Machine-learning estimates, not calculations

zinc-blende SiGe [F-43m], B on Si's site next to Pt on Ge's site, an ordered alloy by ML-HSE06 (remark: shallow levels aren't counted) → transition level below conduction band (0/-1) 0.67 eV
monoclinic HfO2, Y in place of one Hf atom paired with an extra, interstitial Mn atom by surrogate HSE06 (remark: shallow levels aren't counted) → E_C − ε(+4/+3) 4.82 eV
monoclinic ZrO2, As in place of one O atom next to Sr substituting for Zr by ML-predicted HSE06 (remark: shallow levels aren't counted) → charge transition level (+3/+1) below the conduction band minimum 2.93 eV
InGaZnO4 [P2/m], first-neighbour pair formed by substitutional Zr on the In site and interstitial O, an ordered alloy by ML-estimated HSE06 (remark: shallow levels aren't counted) → CBM-referenced depth of ε(+1/-1) 0.63 eV
HfZrO4 [Pc], Fe_Hf-Mn_Zr pair, an ordered alloy by ML-HSE06 (remark: shallow levels aren't counted) → depth of the -4/-5 level below the CBM 0.63 eV
bulk 2H-WS2, Li in place of one W atom paired with a Zn_W substitution by ML-estimated HSE06 (remark: shallow levels aren't counted) → -2/-3 level below the conduction band minimum 0.28 eV
zinc-blende BAs, Ba_B-Na_B pair by surrogate HSE06 (remark: shallow levels aren't counted) → CBM-referenced depth of ε(-2/-3) 0.01 eV
wurtzite AlN [P63mc], Al monovacancy as a nearest neighbour of one N atom in an interstitial position by ML-predicted HSE06 (remark: shallow levels aren't counted) → transition level below conduction band (+1/0) 3.93 eV
hexagonal La2O3, C on O's site next to Sr on La's site by surrogate HSE06 (remark: shallow levels aren't counted) → -1/-2 level below the conduction band minimum 1.96 eV
zinc-blende AlAs [F-43m], Ni_Al-Sn_Al pair by ML-predicted HSE06 (remark: shallow levels aren't counted) → E_C − ε(+1/0) 1.78 eV
bixbyite In2O3 [Ia-3], C_In-Mn_In complex by estimated HSE06 (remark: shallow levels aren't counted) → transition level below conduction band (+3/+2) 1.99 eV
wurtzite GaN, extra Ga atom between lattice sites paired with the Fe_Ga substitutional defect at nearest-neighbour distance by estimated HSE06 (remark: shallow levels aren't counted) → +2/0 thermodynamic level below the CBM 0.58 eV